# Neural-network predictions for real and hypothetical materials

ML-r²SCAN with HSE06 band edges run on TaAl3 on a Ge (001) substrate (remark: this method failed a lab check) finished: n-type Schottky barrier height = 0.49 eV
ML-r²SCAN+D3 run on amorphous As0.41Se0.37Ga0.22 (remark: a learned potential made the glass) finished: predicted electronic band gap ignoring tail states = 1.57 eV
ML-HSE06 + SOC run on Ga0.875In0.125Sb/AlSb heterojunction on Ge(001) (remark: this method failed a lab check) finished: conduction-band edge of the second layer above that of the first layer = -0.13 eV
ML-r²SCAN+rVV10 run on V2AlC (0001) on a La2Si2O7 (001) substrate, fit 2 (remark: this method failed a lab check) finished: work of separation = 1.80 J m⁻²
ML-r²SCAN+rVV10 with HSE06 band edges run on Ru (11-20)/single-layer GaTe contact (remark: this method failed a lab check) finished: n-type Schottky barrier height = 0.88 eV
ML-r2SCAN run on Nb5Te4 on a Si (111) substrate finished: interfacial energy = 0.59 J m⁻²
an ML model of the study of a defect (r²SCAN, against HSE06's band edges, with one trapped carrier's self-interaction removed) run on MgZnSi2As4 (space group I-4), Li on Zn's site (remark: further charges may be stable) finished: defect formation energy (DFE) with E_F at the center of the band gap, under defect-favoring growth conditions = 0.18 eV
an ML model of a dielectric-dependent hybrid + SOC run on K0.5Ag0.5TaO3/SrSnO3 on SrTiO3(001) (remark: this method failed a lab check) finished: valence-band edge of the first layer above that of the second layer = 0.94 eV